Learned estimates of DFT results for real and hypothetical materials (not first-principles results).

compound; symmetry; system; functional; remark; result
aluminum silicon boron oxide glass (Si/(Al+Si+B) = 0.38, B/(Al+Si+B) = 0.03); -; -; ML-r2SCAN+rVV10; a learned potential made the glass; density 2.71 g/cm³
amorphous In56Si38B6 oxide; -; -; ML-r2SCAN; a learned potential made the glass; static dielectric constant 10.2
TiO2(112) [I4_1/amd]/monoclinic BiVO4(110), lattice match 2; -; -; ML-r2SCAN+rVV10 with HSE06 band edges; -; valence offset (film less substrate) -0.82 eV
GdAsO4; P2_1/c, no. 14; -; ML-r2SCAN; -; static dielectric constant 12.8
tetragonal Nb3Si2(111)/orthorhombic LaYO3(110) junction; -; -; ML-r2SCAN+rVV10; this method failed a lab check; work of separation 1.88 J/m²
BiRe/Al2O3 stack; -; -; ML-r2SCAN; a learned potential made the glass; unrelaxed work of separation 0.15 J/m²
CaHgO2; R-3m, no. 166; -; ML-r2SCAN0; -; static dielectric constant 6.8
amorphous As14Ga8Si6Se52S20; -; -; an ML model of a learned potential; -; density 3.69 g/cm³
V4As6Rh2O25; R-3; N on As's site; an ML model of the study of a defect (r2SCAN+rVV10, against HSE06's band edges); further charges may be stable; defect's formation energy in mid-gap, under the growth that favours it 3.64 eV
Ag3Cr4O12; P1, no. 1; -; ML-r2SCAN+U; -; formation energy -1.38 eV/atom
CsGa3Te5; P2_1/c, no. 14; -; ML-r2SCAN+rVV10; -; formation energy -0.61 eV/atom
Ti9Ru15Ge8; P4_2/nnm, no. 134; -; ML-r2SCAN; -; plasma frequency 1.49 eV
Cd5SnO4(AlO3)2; P2_1/m, no. 11; temperature: 300; ML-r2SCAN; -; mean lattice thermal conductivity with one isotope of each element at 300 K by the Boltzmann equation in r2SCAN 3.09 W/(m K)
Ce5Mg8Ge8; C2/m, no. 12; -; ML-r2SCAN; -; mean linear thermal expansion at 300 K 13.3 ppm/K
BaMg4Ag6O8 (110) surface; I-4, no. 82; from the bulk band edges; ML-r2SCAN; -; ionization energy 4.61 eV
amorphous Ga15Ge8Te77; -; -; ML-HSE06; a learned potential made the glass; estimated gap without tail states 1.26 eV